Estimates for ideal, clean interfaces

estimated r²SCAN+rVV10 gives a NiSi (001)/Y6WO12 (01-12) junction (remark: this method failed a lab check: work of separation) an interface separation energy of 2 J/m².

estimated r²SCAN+rVV10 predicts that a Mo3Ga (100)/Ni2Si (001) junction has an interface separation energy of 4.7 J/m².

estimated r²SCAN+rVV10 gives R-3m As(0001) on P-3m1 Sb2Te(0001) an interface separation energy of 0.3 J/m².

estimated r²SCAN+rVV10 gives P63/mmc C(0001) on F-43m InP(111)B (remark: this method failed a lab check: work of separation) an interface separation energy of 0.3 J/m².

estimated r²SCAN+rVV10 predicts that Mo(110) on YAlO3(001) (orthorhombic perovskite structure) (remark: this method failed a lab check: a work of adhesion's change between two substrates) has a work of interfacial separation per unit area of 2 J/m².

estimated r²SCAN+rVV10 predicts that P63/mmc Ti2GaC(0001) on R-3m Ge4As2Te7(0001) (remark: this method failed a lab check: work of separation) has an interface separation energy of 2.6 J/m².

estimated r²SCAN+rVV10 gives a Ti (0001)/Fe3C (010) junction an interface separation energy of 4.7 J/m².

estimated r²SCAN+rVV10 gives Fm-3m Pt(110) on P6222 NbSi2(10-10) an interface separation energy of 6.2 J/m².

estimated r²SCAN+rVV10 gives a Xe (110)/La2Zr2O7 (110) junction an interface separation energy of 0.2 J/m².

estimated r²SCAN+rVV10 predicts that a PrH2 (110)/Ba3SnO (110) junction has an interface separation energy of 0.8 J/m².

estimated r²SCAN+rVV10 gives a DyH2 (110)/Hf3Si2 (100) junction an interface separation energy of 2.2 J/m².

estimated r²SCAN+rVV10 predicts that a Ba4Ta2O9 (0001)/4H SiC (0001)A junction has an interface separation energy of 1 J/m².

estimated r²SCAN+rVV10 gives a ScAlO3 (110)/YOF (0001) junction an interface separation energy of 0.8 J/m².

estimated r²SCAN+rVV10 gives a Ta3Al2C (100)/Ba2ZnBi2 (010) junction (remark: this method failed a lab check: work of separation) an interface separation energy of 1.7 J/m².

estimated r²SCAN+rVV10 gives an orthorhombic SrZrO3 (010)/Ga4GeO8 (001) junction an interface separation energy of 2 J/m².

estimated r²SCAN+rVV10 predicts that a Pb (111)/SiC2N4 (111) junction (remark: this method failed a lab check: work of separation) has an interface separation energy of 0.7 J/m².

estimated r²SCAN+rVV10 gives an In (001)/TaRu (111) junction an interface separation energy of 3.3 J/m².

estimated r²SCAN+rVV10 gives an In (001)/ZnAl2S4 (100) junction (remark: this method failed a lab check: work of separation) an interface separation energy of 0.3 J/m².

estimated r²SCAN+rVV10 predicts that a Ru4Si3 (001)/CoSn (10-10) junction has an interface separation energy of 4.2 J/m².

estimated r²SCAN+rVV10 predicts that a RbF (100)/K2Se (111) junction has an interface separation energy of 0.2 J/m².

estimated r²SCAN+rVV10 gives a Pt2B (10-10)/NdZn (111) junction an interface separation energy of 3.5 J/m².

estimated r²SCAN+rVV10 predicts that a GaSb (100)/NaI (100) junction has an interface separation energy of 0.4 J/m².

estimated r²SCAN+rVV10 predicts that a SmRh (110)/trigonal La2O3 (0001) junction (remark: this method failed a lab check: work of separation) has an interface separation energy of 1.5 J/m².

estimated r²SCAN+rVV10 gives Na (110) on a δ-MoN-structured MoN (10−11) substrate (remark: this method has passed no lab check, and failed one on pairs that react) a work of interfacial separation per unit area of 1.4 J/m².